Predictions of a model fitted to DFT for real and hypothetical materials.

Calculations on PrSnPt4S7 (space group I-43m) with ML-r²SCAN (remark: 4f levels left out) yield a predicted band gap of 0.00 eV. With ML-r²SCAN+U, we obtain for NiZr4(PO4)6 (space group Pc) a formation energy of -2.95 eV per atom. Calculations on Pd(001) on top of wurtzite-structured AlN(11−20) with ML-r²SCAN+rVV10 with HSE06 band edges yield an electron barrier of 3.46 eV. Calculations on the cubic BeSe(110)/rhombohedral KLaTe2(10-14) interface with ML-r²SCAN+rVV10 with HSE06 band edges yield a valence offset (film less substrate) of -0.94 eV. Calculations on Be5Au/β-Ga2O3(001) with ML-r²SCAN with HSE06 band edges (remark: this method failed a lab check) yield an electron barrier of -0.25 eV. With ML-r²SCAN+rVV10, we obtain for Y8Sb3Te3S (space group R-3m) a formation energy of -1.49 eV per atom. Calculations on RbTaI3Cl3 (space group P21/c) with ML-r²SCAN+rVV10 yield a hole mass of 1.77 m_e. Calculations on La0.58Ti0.42O1.71 glass with ML-r²SCAN+rVV10 (remark: a learned potential made the glass) yield a formation energy of -3.64 eV/atom. With ML-r²SCAN, we obtain for BaNpAu11(001) (space group C2/m) a work function of 3.93 eV. Calculations on Mn_{i} diffusion in BaMnSnBi (space group I4/mmm) (path: the easiest) with ML-r²SCAN on a learned potential's paths yield a migration barrier of 0.58 eV. Calculations on hafnium aluminum oxynitride glass (Al/(Hf+Al) = 0.44, N/(N+O) = 0.49) with ML-r²SCAN+rVV10 (remark: a learned potential made the glass) yield a density of 7.53 g/cm³. Calculations on Ti2NbTl (space group Cmcm) with ML-r²SCAN yield a shear modulus of 52 GPa. Calculations on a fcc Co(110)/rhombohedral Sb2Te3(0001) stack with ML-r²SCAN+rVV10 with HSE06 band edges (remark: this method failed a lab check) yield an electron barrier of -0.17 eV. Calculations on CaZnO2 (space group C2/c) with ML-r²SCAN (remark: without LO-TO splitting) yield a highest zone-center phonon of 601 cm⁻¹. With ML-r²SCAN, we obtain for MgIn4RePd2 (space group P4/mmm) a plasma frequency of 4.39 eV. Calculations on Yb replacing Na in KNaTa2O6 (space group R3) (growth conditions giving the lowest defect formation energy) with ML-r²SCAN with HSE06 band edges (remark: further charges may be stable) yield a formation energy with Fermi level in mid gap of -2.02 eV. Calculations on the (201) surface of Al2C (space group Pnma) with ML-r²SCAN yield a work function of 3.86 eV. Calculations on ZnRu(VO4)2 (space group P-1) with ML-r²SCAN yield a predicted band gap of 0.51 eV. With ML-r²SCAN+rVV10 with HSE06 band edges, we obtain for an orthorhombic Cr3C2(001)/hexagonal BeO(10-10) stack (remark: this method failed a lab check) an electron barrier of 4.92 eV. Calculations on the cubic HfC(100)/TiSi2(111) (Fddd) interface with ML-r²SCAN+rVV10 (remark: this method failed a lab check) yield a work of separation of 1.92 J/m². Calculations on As on Se's site in Cd4Te3Se (space group P-4m2) with ML-HSE06 (remark: further charges may be stable) yield a transition level above valence band (0/-1) of 0.35 eV. Calculations on CoGa4Mn (space group I4/mcm) with ML-r²SCAN yield a plasma frequency of 2.80 eV. Calculations on Be on β-Ga2O3(010) with ML-r²SCAN with HSE06 band edges (remark: this method failed a lab check) yield an electron barrier of -0.07 eV. With ML-r²SCAN+rVV10, we obtain for Sc(0001)/single-layer PtTe2 a unrelaxed work of separation of 2.25 J/m². With ML-r²SCAN+rVV10, we obtain for the cubic AlP(110)/WC-type MoP(10-11) interface, lattice match 2 (remark: this method failed a lab check) a work of separation of 2.18 J/m². With ML-r²SCAN+rVV10 with HSE06 band edges, we obtain for Mg(0001) on top of γ-LiAlO2-structured LiAlO2(100) an electron barrier of 1.72 eV. With ML-r²SCAN, we obtain for Bi2ZnO5 (space group Pbca) a shear modulus of 42.3 GPa. Calculations on the (010) surface of Al2GaAs (space group Cmcm) with ML-r²SCAN+rVV10 yield a surface energy of 0.77 J/m². Calculations on Sr2CuAu6Al (space group C2/m) with ML-r²SCAN yield a predicted band gap of 0.00 eV. Calculations on Li4O3 (space group R-3) with ML-PBEsol yield a bulk modulus of 74 GPa. Calculations on the InAs/In0.625Ga0.375As0.5Sb0.5 heterojunction, pseudomorphic on InAs(001) with ML-HSE06 + SOC (remark: this method failed a lab check) yield an electron barrier from the first layer into the second of 0.34 eV. With ML-r²SCAN, we obtain for a neutral vacant Pd site in Y4PdAl12 (space group Im-3m) (under palladium-rich conditions) a formation energy of 3.52 eV.